Machine-learning estimates, not calculations

[surrogate r2SCAN+rVV10] fcc Pd (111) on top of tetragonal Nb₅Te₄ (110): work of separation W_sep = 2.49 J m-2